A fitted model's guesses for possibly hypothetical materials (not calculations).

## I4/mmm In(101) on P4mm BaTiO3(210)
ML-r2SCAN+rVV10 results
remark: this method failed a lab check
ideal work of separation (W_sep): 0.82 J m⁻²

## Ca2Rh2Al (C2/c, No. 15)
ML-r²SCAN results
E_form: -0.67 eV per atom

## amorphous Si0.71Y0.16Ti0.07La0.06O1.89
ML-HSE results
remark: a learned potential made the glass
estimated gap with tail states: 5.01 eV

## Ba8Bi (Cmcm), (331) surface
ML-r²SCAN results
workfunction: 2.36 eV

## NiHf7V7AsO32 (P1, No. 1)
ML-r2SCAN+U results
bulk elastic modulus: 163 GPa

## CsGa2H2Pb3Cl11 (P-1)
ML-r2SCAN+rVV10 results
effective hole mass: 4.4 m_0

## Al2AsSe4 (P4/nnc), interstitial As
ML-r2SCAN with HSE06 band edges results
remark: further charges may be stable
ε(0/+) − E_v: 1.40 eV

## R-3m B6P(0001) on Fm-3m SrCl2(111)
ML-r2SCAN+rVV10 with HSE06 band edges results
hole barrier from B6P into SrCl2: 2.40 eV

## amorphous Si63Al25Y12 oxynitride with 24% N
ML-HSE results
remark: a learned potential made the glass
estimated gap with tail states: 4.69 eV

## LaTiCrB6 (Imm2, No. 44)
ML-r²SCAN results
unscreened plasma frequency: 1.69 eV

## Lu4Al2O9 (P21/c, No. 14)
ML-r2SCAN+rVV10 results
effective hole mass: 10.5 m_0

## AgRu3O8 (P-3m1)
ML-HSE results
estimated E_gap: 0.33 eV

## amorphous gallium-selenium (6 at.% Ga and 94 at.% Se)
ML-r2SCAN+rVV10 results
remark: a learned potential made the glass
formation energy per atom: 0.01 eV per atom

## WSi2(110)/single-layer PdSe2
ML-r2SCAN+rVV10 with HSE06 band edges results
remark: this method failed a lab check
barrier height Φ_Bn: 0.87 eV

## amorphous Ga15.5Ta12In7.7O64.8
ML-r2SCAN+rVV10 results
remark: a learned potential made the glass
ρ: 6.63 g/cc

## (210)-oriented NaSrSb surface (Pnma, No. 62)
ML-r²SCAN results
ionization potential (IP): 3.95 eV

## Ca6Ni5Rh (Cmmm, No. 65)
ML-r²SCAN results
bulk elastic modulus: 54 GPa

## SrBi2ZnF8 (P-1)
ML-r2SCAN and HSE06 results
static dielectric constant: 22.4

## BaMg6Ga2 (C2/m, No. 12)
ML-r²SCAN results
estimated E_gap: 0.00 eV

## RbAuThTe3 (Cmcm, No. 63)
ML-r2SCAN+rVV10 results
CBM effective mass: 0.93 m_0

## P-3m1 MgBe2N2(10-11) on Fm-3m NaF(100)
ML-r2SCAN+rVV10 with HSE06 band edges results
hole barrier from MgBe2N2 into NaF: 5.28 eV

## Co3IrGe3Sb6Te3 (R-3)
ML-DD-r2SCANH with spin-orbit coupling results
estimated E_gap: 0.72 eV

## Sc6Ni7 (R-3m), Ni and Sc on each other's sites, charge: 0
ML-r²SCAN results
total energy change on exchanging the positions of two nearby atoms: 1.55 eV

## amorphous gallium-arsenic-selenium (13 at.% Ga, 13 at.% As and 74 at.% Se)
an ML model of a learned potential results
ρ: 4.34 g/cc

## Sb(01-12)/single-layer WSi2N4
ML-r2SCAN+rVV10 with HSE06 band edges results
remark: this method failed a lab check
barrier height Φ_Bn: 1.11 eV

## SrPCl5 (P212121)
ML-r²SCAN results
remark: without LO-TO splitting
ω_max(Γ): 488 cm-1

## Sc2Si2O7 (Fd-3m), Cr on Sc's site, in the growth that favours it most
ML-r2SCAN with HSE06 band edges results
remark: further charges may be stable
formation energy for E_F in the middle of the band gap: 0.63 eV

## Be2H2Se (I-42d), H vacancy
ML-DD-RSH-CAM results
remark: further charges may be stable
ε(-/0) − E_v: 3.96 eV

## amorphous boron-nitrogen-tellurium (48 at.% B, 9 at.% N and 43 at.% Te, ρ = 1.968 g/cm³)
ML-r2SCAN+rVV10 results
remark: a learned potential made the glass
modulus of elasticity: 48.2 GPa

## Ba3AlF9 (Pnma, No. 62)
ML-r²SCAN results
static dielectric constant: 10.0

## amorphous Ge26Ga18Se56
ML-r²SCAN results
remark: a learned potential made the glass
static relative permittivity ε_r: 15.6

## Sr5Si2Bi (I4/mcm, No. 140)
ML-r²SCAN results
E_form: -0.71 eV per atom